Estimates, from a fitted model

Columns: ML-estimated highest zone-centre phonon frequency [THz]; ML-estimated mean atomic volume [Å³]; ML-estimated Young's modulus [GPa]
Ca2CuTeO6 is 22.5 11.79 153
K2LiSc0.97Cr0.03F6 is 16.0 13.70 71
MnCrAgO4 is 22.5 11.70 100
GeSe0.3Te0.7 is 5.04 26.0 51
CuP2Se6Sn is 14.0 24.2 32.3
Tl2PtCl4 is 9.40 30.2 17.9
Na2TeCl6 is 9.07 27.2 18.7
SrSnBr4 is 4.95 32.6 24.1
Al0.54In0.46N is 22.6 12.44 228
VCr0.97Fe0.03MoO7 is 29.9 14.03 83
Ag6Mo2O9 is 24.4 14.74 28.1
Li2.27Sc3Ni0.73O8 is 20.7 10.27 168
MnH4SeN2O4 is 81.9 10.77 37.5
AgCr(GeO3)2 is 26.4 11.90 127
CrAg(RhS3)2 is 12.4 17.50 91
Rh4Y5 is 5.66 21.6 82
Ba3CoInO6 (C2/c) is 17.8 16.01 113
Rb0.24IH3.76NO4 is 91.1 12.15 19.5
TeFeEr is 6.70 21.9 91
BSbO4 is 33.3 11.00 153
S4O3 (I41/amd) is 27.6 20.4 16.2
Na2Y2B2H2C3 is 75.8 13.03 98
Na2WCl6 is 10.4 24.8 20.6
Mg9Tc4Se6O10F14 is 26.1 15.32 76
K3NaGdBiS5 is 9.37 27.2 41.6
VH2NaO5 is 70.6 11.38 47.2
Rb3ReSb2Cl13 is 10.1 29.7 16.4
Sr3Mg2Sb2 is 7.30 32.2 57
Na2LiMn2F7 is 16.8 12.46 64
Rb2Si2Pt is 20.0 29.5 42.6
Ti2Se7Rh2 (Fd-3m) is 8.85 20.0 79
Rb2RuBr6 is 7.14 31.6 16.0